Output of a DFT surrogate (not first-principles results).

Ru3Te2 (space group P-3m1), (0001) surface
functional: ML-DFT-r2SCAN
E_surf: 0.09 J/m²

trigonal Zn4Se3S (space group P3221, No. 154), (01-11) face
functional: ML-r²SCAN+rVV10
E_surf: 0.54 J/m²

orthorhombic Mg7ZnRu16 (space group Cmmm, No. 65), (110) face
functional: ML-DFT-r2SCAN
E_surf: 1.79 J/m²

LuVBi2 (space group R-3m), (11-20) surface
functional: ML-r²SCAN+rVV10
E_surf: 0.92 J/m²

orthorhombic LaSbS3 (space group Pna21, No. 33), (110) face
functional: ML-r²SCAN+rVV10
E_surf: 0.53 J/m²

monoclinic CaGa2Se2S2 (space group P2, No. 3), (001) face
functional: ML-DFT-r2SCAN
E_surf: 0.40 J/m²

InGaSb4 (space group C2/m), (001) surface
functional: ML-DFT-r2SCAN
E_surf: 0.20 J/m²

trigonal MgTeI4 (space group P31, No. 144), (11-20) face
functional: ML-r²SCAN+rVV10
E_surf: 0.21 J/m²

orthorhombic Mo9Ge (space group Pmmm, No. 47), (114) face
functional: ML-DFT-r2SCAN
E_surf: 2.69 J/m²

NbVC (space group P21/m), (001) surface
functional: ML-DFT-r2SCAN
E_surf: 2.86 J/m²

monoclinic La5Ti2O12 (space group C2/m, No. 12), (110) face
functional: ML-r²SCAN+rVV10
E_surf: 0.98 J/m²

ZnIn2Ga2P4S (space group P1), (10-2) surface
functional: ML-r²SCAN+rVV10
E_surf: 0.85 J/m²